Output of a DFT surrogate for possibly hypothetical materials.

When the HfSiS/1L GeSe junction is calculated with ML-r2SCAN+rVV10, the work per unit area to rigidly separate the interface is 0.36 J/m^2.
When monolayer PbI2 on TaN(100) is calculated with ML-r2SCAN+rVV10, the work per unit area to rigidly separate the interface is 1.66 J/m^2.
We ran ML-r2SCAN+rVV10 on the Bi(01-12)/1L BiOCl junction and found that its work per unit area to rigidly separate the interface is 0.24 J/m^2.
We ran ML-r2SCAN+rVV10 on monolayer Bi2Se3 on CuZn(110) and found that its work per unit area to rigidly separate the interface is 1.03 J/m^2.
We ran ML-r2SCAN+rVV10 on the ZrSiS/1L ZrS3 junction and found that its work per unit area to rigidly separate the interface is 0.31 J/m^2.
When monolayer GeSe on Pt3Sn(111) is calculated with ML-r2SCAN+rVV10, the work per unit area to rigidly separate the interface is 1.69 J/m^2.
We ran ML-r2SCAN+rVV10 on the TaN(110)/1L MoSe2 junction and found that its work per unit area to rigidly separate the interface is 1.43 J/m^2.
We ran ML-r2SCAN+rVV10 on the RuAl(110)/1L ZrS2 junction and found that its work per unit area to rigidly separate the interface is 1.99 J/m^2.
When monolayer antimonene on Co(10-10) is calculated with ML-r2SCAN+rVV10, the work per unit area to rigidly separate the interface is 2.33 J/m^2.
We ran ML-r2SCAN+rVV10 on the ZrTe2/1L α-In2Se3 (tetrahedral In down) junction and found that its work per unit area to rigidly separate the interface is 0.26 J/m^2.
We ran ML-r2SCAN+rVV10 on the Nb(110)/1L TiS3 junction and found that its work per unit area to rigidly separate the interface is 6.30 J/m^2.
When the Pd(100)/1L α-In2Se3 (tetrahedral In down) junction is calculated with ML-r2SCAN+rVV10, the work per unit area to rigidly separate the interface is 1.85 J/m^2.
We ran ML-r2SCAN+rVV10 on the Fe(110)/1L BiOCl junction and found that its work per unit area to rigidly separate the interface is 0.65 J/m^2.
When monolayer MoTe2 on Au(100) is calculated with ML-r2SCAN+rVV10, the work per unit area to rigidly separate the interface is 0.86 J/m^2.
When the VS2/1L PtTe2 junction is calculated with ML-r2SCAN+rVV10, the work per unit area to rigidly separate the interface is 0.34 J/m^2.
When monolayer SnSe2 on Nb(110) is calculated with ML-r2SCAN+rVV10, the work per unit area to rigidly separate the interface is 6.89 J/m^2.
When the NbS2/1L h-BN junction is calculated with ML-r2SCAN+rVV10, the work per unit area to rigidly separate the interface is 0.29 J/m^2.
We ran ML-r2SCAN+rVV10 on the TaN(100)/1L MoSSe (S side down) junction and found that its work per unit area to rigidly separate the interface is 1.75 J/m^2.
We ran ML-r2SCAN+rVV10 on the Cu(110)/1L WSSe (Se side down) junction and found that its work per unit area to rigidly separate the interface is 0.87 J/m^2.
We ran ML-r2SCAN+rVV10 on the TiS2/1L WS2 junction and found that its work per unit area to rigidly separate the interface is 0.28 J/m^2.
When monolayer h-BN on NbSe2 is calculated with ML-r2SCAN+rVV10, the work per unit area to rigidly separate the interface is 0.27 J/m^2.
When the As(0001)/1L α-In2Se3 (tetrahedral In down) junction is calculated with ML-r2SCAN+rVV10, the work per unit area to rigidly separate the interface is 0.23 J/m^2.
We ran ML-r2SCAN+rVV10 on the Bi(0001)/1L SnSe2 junction and found that its work per unit area to rigidly separate the interface is 0.37 J/m^2.
When the Pb(111)/1L Bi2Te3 junction is calculated with ML-r2SCAN+rVV10, the work per unit area to rigidly separate the interface is 0.43 J/m^2.